Estimates, from a fitted model

For each compound: ML-estimated transverse sound velocity [km s⁻¹]; ML-estimated hardness [GPa]; ML-estimated bulk modulus B [GPa]
Cs$_2$YH$_8$Cl$_5$Ge$_4$, 1.47 1.19 13.0
RuPb$_3$, 1.43 1.67 65
Ca$_4$InAgSe$_6$, 2.23 2.14 51
Ga2Zr5N3, 3.79 4.21 178
HoFe₄Si₁₂ (holmium iron silicide), 4.64 10.5 154
Cd$_{0.25}$Pb$_{0.75}$I$_2$, 1.12 0.55 16.3
InSi$_3$N$_5$, 5.0 17.4 192
MgFeMo, 3.02 5.5 134
LaSe$_3$, 2.11 1.92 47.1
In4S3, 2.00 1.54 34.1
Pb0.6Mn0.4S, 2.00 1.28 49.3
AlCr$_2$As, 3.17 4.91 101
CaFe2As1.92P0.08, 2.20 3.59 64
Pr$_2$Mn$_{16.99}$Cr$_{0.01}$C$_{1.77}$ (R$\bar{3}$m, #166), 3.05 6.8 111
HgSc₂Se₄ (mercury scandium selenide), 1.94 1.97 69
AgZn$_2$InSe$_4$, 1.90 1.62 53